Estimated by a model fitted to DFT

ferroelectric orthorhombic HfO2, Ca_Hf-Be_i pair | ML-estimated HSE06 | binding energy of the complex formed via Ca_Hf(-2) + Be_i(-2) → Ca_Hf–Be_i(-4) -0.2 eV
Al2O3, +1 state of O-site Te with an adjacent O vacancy, θ-phase | ML-r2SCAN | rate-limiting migration barrier 3.68 eV